ML-r2SCAN+rVV10 predicts that P63/mmc Ti2AlN(0001) on P21/m TaSe3(10-1) (remark: this method failed a lab check) has a work of separation of 2.89 J/m2.
ML-r2SCAN+rVV10 gives Sr4P2O(001) (I4/mmm) covered by V3B2(100) (P4/mbm) (remark: this method failed a lab check) a work of separation of 1.86 J/m2.
ML-r2SCAN+rVV10 predicts that Im-3m Na(110) on Pna21 CdP2(100) (remark: this method failed a lab check) has a work of separation of 0.75 J/m2.
ML-r2SCAN+rVV10 gives NiSi(001) (Pnma) covered by BaWO4(101) (I41/a) (remark: this method failed a lab check) a work of separation of 1.00 J/m2.
ML-r2SCAN+rVV10 gives P63mc MoN(11-20) on Ima2 Ca2Ga2O5(110) (remark: this method failed a lab check) a work of separation of 1.76 J/m2.
ML-r2SCAN+rVV10 predicts that CrSi2(10-10) (P6222) covered by MgPd(110) (Pm-3m) (remark: this method failed a lab check) has a work of separation of 2.78 J/m2.
ML-r2SCAN+rVV10 gives Cr3C2(001) (Pnma) covered by Co2MnSi(110) (Fm-3m) (remark: this method failed a lab check) a work of separation of 4.80 J/m2.
ML-r2SCAN+rVV10 gives AgYTe2(001) (P-421m) covered by Zr2Se(010) (Pnnm), coincidence cell 2 (remark: this method failed a lab check) a work of separation of 1.52 J/m2.
ML-r2SCAN+rVV10 gives Ba2CaWO6(110) (I4/m) covered by MnAs(10-10) (P63/mmc) (remark: this method failed a lab check) a work of separation of 0.91 J/m2.
ML-r2SCAN+rVV10 predicts that Fm-3m HfO2(111) on Pnma Sr3SiO(001) (remark: this method failed a lab check) has a work of separation of 0.69 J/m2.
ML-r2SCAN+rVV10 predicts that AlInAs2(001) (P-4m2) [zincblende (100)] covered by ZnTe(110) (F-43m) (remark: this method failed a lab check) has a work of separation of 0.49 J/m2.
ML-r2SCAN+rVV10 predicts that InP(110) (F-43m) covered by LaZn(110) (Pm-3m) (remark: this method failed a lab check) has a work of separation of 1.99 J/m2.
ML-r2SCAN+rVV10 predicts that R-3m Ge4As2Te7(0001) on Cmcm Hf3AlN(001) (remark: this method failed a lab check) has a work of separation of 1.86 J/m2.
ML-r2SCAN+rVV10 gives Y3GaO6(110) (Cmc21) covered by Sn(100) (I41/amd) (remark: this method failed a lab check) a work of separation of 0.69 J/m2.
ML-r2SCAN+rVV10 predicts that Hf2N2S(01-11) (P-3m1) covered by Bi2SiO5(110) (Cmc21) (remark: this method failed a lab check) has a work of separation of 1.13 J/m2.
ML-r2SCAN+rVV10 predicts that In(001) (I4/mmm) covered by La4Ti3O12(0001) (R-3) (remark: this method failed a lab check) has a work of separation of 0.73 J/m2.
ML-r2SCAN+rVV10 gives Cu(100) (Fm-3m) covered by Li2Te(111) (Fm-3m), coincidence cell 4 (remark: this method failed a lab check) a work of separation of 1.03 J/m2.
ML-r2SCAN+rVV10 predicts that BaTiO3(010) (Amm2) covered by Pd4S(100) (P-421c) (remark: this method failed a lab check) has a work of separation of 1.29 J/m2.
ML-r2SCAN+rVV10 predicts that Bi2GeTe4(0001) (R-3m) covered by MgAg(110) (Pm-3m), coincidence cell 2 (remark: this method failed a lab check) has a work of separation of 0.64 J/m2.
ML-r2SCAN+rVV10 gives Fm-3m Na2Se(110) on P4/mmm FeNi(100) (remark: this method failed a lab check) a work of separation of 1.38 J/m2.
ML-r2SCAN+rVV10 gives TlCl(110) (Pm-3m) covered by SrMg2Bi2(0001) (P-3m1) (remark: this method failed a lab check) a work of separation of 0.64 J/m2.
ML-r2SCAN+rVV10 predicts that SrSiO3(10-1) (C2/c) covered by Pt2Si(101) (I4/mmm) (remark: this method failed a lab check) has a work of separation of 0.72 J/m2.
ML-r2SCAN+rVV10 gives Fm-3m Au(111) on P42/mnm CrO2(101) (remark: this method failed a lab check) a work of separation of 1.07 J/m2.
ML-r2SCAN+rVV10 gives P42/mnm RuO2(100) on Immm Na2PtO2(001) (remark: this method failed a lab check) a work of separation of 0.92 J/m2.